ML-r2SCAN predicts that monoclinic BaMgWO5 (P21/c) has a combined IR intensity of all vibrational modes of 7525 km/mol.
ML-r2SCAN predicts that hexagonal BaCa2Y6S12 (P-6) has a combined IR intensity of all vibrational modes of 10948 km/mol.
ML-r2SCAN+rVV10 and HSE06 gives orthorhombic Zn(O2)2F2 (Pca21) a combined IR intensity of all vibrational modes of 1048 km/mol.
ML-r2SCAN+rVV10 and r2SCAN predicts that triclinic C5H10BrN3O (P-1) has a combined IR intensity of all vibrational modes of 7795 km/mol.
ML-r2SCAN gives orthorhombic Zn3Lu2O6 (Pbam) a combined IR intensity of all vibrational modes of 6958 km/mol.
ML-r2SCAN gives monoclinic Ba2Pd3Se8 (C2/m) a combined IR intensity of all vibrational modes of 1333 km/mol.
ML-r2SCAN predicts that cubic Rb8ZrAs2P2 (Fd-3m) has a combined IR intensity of all vibrational modes of 2472 km/mol.
ML-r2SCAN gives monoclinic BaRa2Si6As4O9 (Cm) a combined IR intensity of all vibrational modes of 15212 km/mol.
ML-r2SCAN predicts that ZnIn2GeSb4 (I-42m) has a combined IR intensity of all vibrational modes of 825 km/mol.
ML-PBEsol+U predicts that orthorhombic Zn2SiO4 (Pmc21) has a combined IR intensity of all vibrational modes of 4029 km/mol.
ML-r2SCAN predicts that cubic BaSrMg2Be4MoO11 (F-43m) has a combined IR intensity of all vibrational modes of 18003 km/mol.
ML-r2SCAN+U and HSE06 gives hexagonal Ba2CrTaO6 (P63/mmc) a combined IR intensity of all vibrational modes of 11936 km/mol.
ML-r2SCAN+U and HSE06 predicts that orthorhombic Ba3Al3VAs2O12 (P21212) has a combined IR intensity of all vibrational modes of 13772 km/mol.
ML-r2SCAN gives Sr4SiN4 (P21/c) a combined IR intensity of all vibrational modes of 8896 km/mol.
ML-r2SCAN gives monoclinic Li3In(PS4)2 (C2/m) a combined IR intensity of all vibrational modes of 5793 km/mol.
ML-r2SCAN+U and HSE06 gives tetragonal Hf6Cr3Mo2F37 (I4mm) a combined IR intensity of all vibrational modes of 16230 km/mol.
ML-r2SCAN gives Sr2Lu2O5 (P-1) a combined IR intensity of all vibrational modes of 6402 km/mol.
ML-r2SCAN predicts that monoclinic K4IrPtC4 (C2/m) has a combined IR intensity of all vibrational modes of 1119 km/mol.
ML-r2SCAN gives orthorhombic Y2O2(SeO4) (Ccce) a combined IR intensity of all vibrational modes of 5877 km/mol.
ML-r2SCAN predicts that BaMgB2O5 (P21/c) has a combined IR intensity of all vibrational modes of 6870 km/mol.
ML-r2SCAN+U and HSE06 gives rhombohedral PdTcF6 (R-3) a combined IR intensity of all vibrational modes of 2934 km/mol.
ML-r2SCAN+U and HSE06 predicts that monoclinic Tl4Na2Fe2O5 (C2/m) has a combined IR intensity of all vibrational modes of 7051 km/mol.
ML-r2SCAN gives tetragonal K4TeBr2 (I4/mmm) a combined IR intensity of all vibrational modes of 514 km/mol.
ML-r2SCAN gives trigonal Cd3MgTa2O9 (P-3m1) a combined IR intensity of all vibrational modes of 16749 km/mol.
ML-r2SCAN predicts that orthorhombic SrMgF4 (Cmc21) has a combined IR intensity of all vibrational modes of 1451 km/mol.
ML-r2SCAN predicts that monoclinic Ca9Sn2P6SeN18 (C2) has a combined IR intensity of all vibrational modes of 33091 km/mol.
ML-r2SCAN gives monoclinic LiCuSi2P8N8 (Cm) a combined IR intensity of all vibrational modes of 14368 km/mol.
ML-r2SCAN+rVV10 and r2SCAN gives monoclinic CsRbMoSe4 (P21/m) a combined IR intensity of all vibrational modes of 584 km/mol.
ML-r2SCAN+rVV10 and r2SCAN predicts that tetragonal CeThS4 (P4/mmm) has a combined IR intensity of all vibrational modes of 4635 km/mol.
ML-r2SCAN gives monoclinic MgHgO2 (Cm) a combined IR intensity of all vibrational modes of 1916 km/mol.
ML-r2SCAN+U and HSE06 predicts that monoclinic Ca4CoSnMo2O12 (P21) has a combined IR intensity of all vibrational modes of 21081 km/mol.
ML-r2SCAN predicts that monoclinic As2O5 (C2) has a combined IR intensity of all vibrational modes of 5032 km/mol.